Surrogate-model predictions

When the nearest-neighbour pair of the Mg_Si substitutional defect and Al at a site normally held by Si in diamond cubic Si is calculated with ML-predicted HSE06, the charge-neutral pair binding energy is 1.33 eV.
We ran ML-HSE06 on the C_O-Cd_Y pair in bixbyite Y2O3 and found that its energy released by the reaction C_O(+4) + Cd_Y(-1) → C_O–Cd_Y(+3) is 2.98 eV.
When the 1NN complex of a vacancy on the O sublattice with the Sr_Ge substitutional defect in quartz-type GeO2 is calculated with ML-estimated HSE06, the defect-pair binding energy for Sr_Ge(-1) + v_O(+2) → Sr_Ge–v_O(+1) is 3.63 eV.
When the W_Ga-O_i pair in β-Ga2O3 is calculated with ML-predicted HSE06, the binding energy (positive if they attract) (W_Ga(+3) + O_i(0) → W_Ga–O_i(+3)) is 0.22 eV.
When substitutional Mg on the Sn site as a nearest neighbour of one Nb atom in place of a host Sn atom in rutile SnO2 is calculated with estimated HSE06, the association energy for Mg_Sn(0) + Nb_Sn(+1) → Mg_Sn–Nb_Sn(+1) is 0.58 eV.
We ran estimated HSE06 on interstitial F paired with a K atom at an interstitial site in hexagonal La2O3 [P-3m1] and found that its binding energy (attraction positive) for F_i(0) + K_i(+1) → F_i–K_i(+1) is 0.26 eV.
When the In_C-C_i complex in 4H-SiC is calculated with ML-HSE06, the fixed-charge binding energy (q = +1) is 2.18 eV.
We ran ML-HSE06 on a complex of Sn in place of one Hf atom and an extra, interstitial H atom in HfO2 [Pca21] and found that its energy lowering upon pairing, Sn_Hf(0) + H_i(-1) → Sn_Hf–H_i(-1) is 0.43 eV.
When Be at a site normally held by Si next to P substituting for Si in α-quartz SiO2 is calculated with ML-predicted HSE06, the binding energy of the +1 complex is 0.58 eV.
When a nearest-neighbor pair of a F_i interstitial and Hf in place of one Ga atom in wurtzite GaN is calculated with estimated HSE06, the binding energy (positive if they attract) (Hf_Ga(+1) + F_i(+1) → Hf_Ga–F_i(+2)) is 0.01 eV.
We ran ML-predicted HSE06 on the N_S-V_S pair in bulk 2H-MoS2 and found that its pair binding energy for a Fermi level at the conduction band's bottom is -0.1 eV.
We ran ML-predicted HSE06 on Ge on Ga's site next to Si on Ga's site in zinc-blende GaSb and found that its fixed-charge binding energy for Ge_Ga(+1) + Si_Ga(+1) → Ge_Ga–Si_Ga(+2) is -0.22 eV.
When an oxygen interstitial beside gallium on the silicon site in β-Si3N4 is calculated with ML-HSE06, the binding energy evaluated at the conduction band's bottom is -0.96 eV.
We ran ML-predicted HSE06 on a complex of a F atom occupying a Ge site and a Mn interstitial in diamond-cubic Ge [Fd-3m] and found that its binding energy at E_F = the valence band's top is 0.81 eV.
We ran ML-predicted HSE06 on an interstitial Cr atom and the Mg_W substitutional defect side by side in 2H-WSe2 [P63/mmc] and found that its binding energy (positive if they attract) (Mg_W(-1) + Cr_i(+2) → Mg_W–Cr_i(+1)) is 1.66 eV.
When Fe at an interstitial site and the Ta_W substitutional defect on neighbouring sites in 2H-WS2 [P63/mmc] is calculated with estimated HSE06, the complex binding energy with E_F at the conduction band's bottom is 0.33 eV.
We ran surrogate HSE06 on the first-neighbour pair formed by one As atom in place of a host In atom and the O monovacancy in cubic In2O3 and found that its Fermi-level-dependent binding energy at the conduction band's bottom is 1.09 eV.
We ran ML-estimated HSE06 on B on In's site next to Y on Ga's site in CuAu-I ordered InGaAs2 (an ordered alloy) and found that its binding energy (positive if they attract) (B_In(0) + Y_Ga(0) → B_In–Y_Ga(0)) is 0.31 eV.
We ran ML-estimated HSE06 on the W_Zr-Cu_i pair in HfZrO4 [Pc] (an ordered alloy) and found that its energy released by the reaction W_Zr(0) + Cu_i(-1) → W_Zr–Cu_i(-1) is 0.86 eV.
We ran estimated HSE06 on a complex of B substituting for Be and Si on the Be site in bromellite (BeO) and found that its binding energy (positive if they attract) (B_Be(-3) + Si_Be(0) → B_Be–Si_Be(-3)) is 2.07 eV.
We ran ML-predicted HSE06 on the Na_Al-P_Al pair in 2H-AlN and found that its pair binding energy at total charge 0 is 2.42 eV.
We ran estimated HSE06 on a complex of substitutional P on the O sublattice and the O vacancy in InGaZnO4 [P2/m] (an ordered alloy) and found that its equilibrium binding energy at mid-gap is 0.39 eV.
We ran surrogate HSE06 on interstitial Cu beside a Si atom occupying a Ce site in fluorite CeO2 and found that its binding energy (positive if they attract) (Si_Ce(+1) + Cu_i(+2) → Si_Ce–Cu_i(+3)) is 1.03 eV.
When Fe replacing an Al atom paired with substitutional Se on the O sublattice in corundum (Al2O3) is calculated with estimated HSE06, the binding energy (positive if they attract) (Fe_Al(-1) + Se_O(0) → Fe_Al–Se_O(-1)) is 0.51 eV.